Estimates from a network trained on simulations for known or invented materials (not first-principles results)

NiAl (110) coating on niobium monoxide-structured NbO (110) | ML-r²SCAN+rVV10 (remark: this method failed a lab check) | ideal work of separation (W_sep): 2.73 J m-2